Task: estimate the ML-DFT (r2SCAN) result for V3Pt/a-SiO2 (remark: a learned potential made the glass).
Answer: unrelaxed work of separation 1.6 J/m²

Q: What does ML-r2SCAN+rVV10 with HSE06 band edges give for NaF(001) covered by Ni(111)?
A: The electron barrier is 4.0 eV.

Q: What does ML-r2SCAN+rVV10, from the Fermi surface give for tetragonal CaCu6Ge2 (I4/mmm)?
A: The mean plasma frequency is 5.8 eV.

Task: estimate the ML-DFT (r2SCAN) result for tetragonal Mn2Fe3B2Rh (P4_2/n).
Answer: plasma frequency 2.8 eV

Task: estimate the ML-r2SCAN+rVV10 result for amorphous Ge37Se41Te22 (remark: a learned potential made the glass).
Answer: Young's modulus 21 GPa

Task: estimate the ML-r2SCAN+U result for rhombohedral BeVFeGe3O10 (R-3).
Answer: hole mass 20 m_e

Q: What does ML-r2SCAN, quasi-harmonic to first order give for RbSr2SbO5 (Immm)?
A: The mean linear thermal expansion at 300 K by r2SCAN is 12 10⁻⁶/K.

Q: What does ML-DFT (r2SCAN) give for orthorhombic ScTa2CrC4 (Cmcm)?
A: The plasma frequency is 2.8 eV.

Q: What does ML-DFT (PBEsol) give for Si3Sb (Cmcm)?
A: The shear modulus is 28 GPa.

Q: What does ML-HSE06 + SOC give for In0.5625Al0.0625Ga0.375As/In0.5Ga0.5P on GaAs(001) (remark: this method failed a lab check)?
A: The hole barrier from the first layer into the second is 0.6 eV.

Q: What does an ML model of a dielectric-dependent hybrid + SOC give for a β-(InxGa1−x)2O3 (x = 0.25)/β-Al0.5In0.25Ga1.25O3 heterostructure, (001) orientation, at the in-plane lattice constant of β-Al0.5In0.25Ga1.25O3 (remark: this method failed a lab check)?
A: The hole barrier from the first layer into the second is 0.0 eV.

Task: estimate the ML-DFT (r2SCAN) result for orthorhombic VZn16 (Cmcm).
Answer: bulk modulus 92 GPa

Q: What does ML-DFT (r2SCAN) give for tetragonal Na5YMo4O16 (I4_1/a)?
A: The shear modulus is 25 GPa.

Q: What does ML-DFT (r2SCAN) give for hexagonal BaGa2 (P6/mmm)?
A: The resistivity at 300 K is 78 μΩ cm.

Q: What does ML-DFT (r2SCAN) give for the (111) surface of ScNbN (P4/nmm)?
A: The surface energy is 1.7 J/m².

Task: estimate the ML-DFT (r2SCAN) result for amorphous (Sc2O3)0.85(Ta2O5)0.08(Y2O3)0.07 (remark: a learned potential made the glass).
Answer: estimated gap with tail states 3.9 eV

Q: What does ML-r2SCAN+rVV10 with HSE06 band edges give for single-layer HfS2/Td-WTe2 (remark: this method failed a lab check)?
A: The electron barrier is 0.2 eV.

Task: estimate the ML-hybrid DFT (HSE06) result for amorphous Ge14As73Sb13 (at.%) (remark: a learned potential made the glass).
Answer: estimated gap without tail states 1.6 eV

Task: estimate the ML-DFT (r2SCAN) result for La2NI3 (Cmme).
Answer: estimated band gap 2.5 eV

Q: What does ML-DFT (r2SCAN) give for Ba2CaHf2O7 (Pbcn)?
A: The static dielectric constant is 30.

Task: estimate the ML-DFT (r2SCAN) result for orthorhombic lithium hafnate (Li2HfO3) (Cmmm).
Answer: shear modulus 78 GPa

Q: What does ML-r2SCAN+rVV10 give for single-layer Sb2Te3/Pb(100)?
A: The unrelaxed work of separation is 0.4 J/m².

Q: What does ML-r2SCAN with hybrid band edges give for a-Pr2Si2O7 on a single-layer MoS2 substrate (remark: a learned potential made the glass; this method failed a lab check; 4f levels left out)?
A: The electron barrier is 3.3 eV.

Q: What does ML-DFT (r2SCAN) give for amorphous (SiO2)0.48(SrO)0.377(Al2O3)0.143 (remark: a learned potential made the glass)?
A: The estimated gap with tail states is 4.3 eV.

Q: What does ML-DFT (r2SCAN) give for tetragonal Zr6Fe5In2 (I4/mmm)?
A: The bulk modulus is 103 GPa.

Task: estimate the ML-DFT (r2SCAN) result for the (001) surface of Ni2CoSb (P4/mmm).
Answer: surface energy 1.3 J/m²

Q: What does ML-DFT (r2SCAN) give for Al2Cr3O12 (Pbcn)?
A: The estimated band gap is 2.6 eV.

Q: What does ML-r2SCAN+rVV10 with HSE06 band edges give for Pt(100) on top of RuIn3(001) (remark: this method failed a lab check)?
A: The electron barrier is 0.3 eV.

Q: What does ML-HSE06 + SOC give for GaAs0.625Sb0.375/In0.5Al0.4375Ga0.0625As on InP(001) (remark: this method failed a lab check)?
A: The electron barrier from the first layer into the second is 0.1 eV.

Q: What does ML-DFT (r2SCAN) give for a (0 0 1) slab of tetragonal MnFeAl (P4/nmm)?
A: The surface energy is 1.7 J/m².

Task: estimate the ML-hybrid DFT (HSE06) result for a (0 0 1) slab of tetragonal ordered Sr0.5Ca0.5H2 (I4_1/a) (from the bulk band edges).
Answer: ionization potential 5.4 eV

Q: What does ML-r2SCAN+rVV10 give for monoclinic NbNiS2 (P2_1/c)?
A: The plasma frequency is 1.0 eV.